ML-HSE06 with spin–orbit coupling predicts that an InP₀.₅As₀.₅/In₀.₈₁₂₅Al₀.₁₈₇₅As₀.₉₃₇₅Sb₀.₀₆₂₅ heterostructure, (001) orientation, at the in-plane lattice constant of GaSb (remark: this method failed a lab check) has a conduction band offset Ec(In₀.₈₁₂₅Al₀.₁₈₇₅As₀.₉₃₇₅Sb₀.₀₆₂₅) − Ec(InAs₀.₅P₀.₅) of 0.0 eV.
ML-HSE06 hybrid DFT predicts that Fe on the Ge site in HgCu₂GeS₄ [Pmn2₁] (remark: further charges may be stable) has an acceptor ionization energy (0/−) of 0.1 eV.
ML-r²SCAN+rVV10 predicts that barium zinc fluoride (010) (Cmc2₁)/KPrS₂(10-14) (R-3m) (remark: this method failed a lab check) has a work of separation of 0.6 J/m2.
ML-r2SCAN meta-GGA gives a neutral vanadium monovacancy in Fe₆VMg₂B₂O₁₂ [P2₁/c] (vanadium-rich environment) an energy of formation of 1.5 eV.